BaCaPt4Sn2 [P-6m2] / ML-r2SCAN / rms Fermi velocity: 7.5 ×10⁵ m/s
NiHf2O6 [P42/mnm] / ML-r²SCAN+U / electron mass (along c): 2.7 m_e
LaYScAs3 [P-3m1] / ML-r²SCAN+rVV10 / resistivity times mean free path along worst axis: 119 ×10⁻¹⁶ Ω m²
Rb2HgH4 [Cmcm] / ML-r2SCAN / r2SCAN gap without the coupling: 3.4 eV
Li2C2O4·6H2O [P-1] / ML-r2SCAN / electron Frohlich coupling: 7
Ba6Ta2MnTe5S7 [P-6m2] / ML-r²SCAN+rVV10 / electron density of states mass: 2.5 m_e
KAsF6 [R-3] / ML-r2SCAN / hole mass (in the ab plane): 17 m_e
LaTiPO6 [P312] / ML-r2SCAN / isochoric specific heat at 298 K: 0.50 J/(g K)